Machine-learning estimates, not calculations

| compound | functional | remark | work of separation [J/m²] |
|---|---|---|---|
| TaC(100) [Fm3̄m] deposited on SrS(100) [Fm3̄m] | estimated r²SCAN+rVV10 | this method failed a lab check: work of separation | 0.63 |
| film of Cd(0001) on VB(111) (CrB structure) | estimated r²SCAN+rVV10 | this method has passed no lab check, and failed one on pairs that react | 1.92 |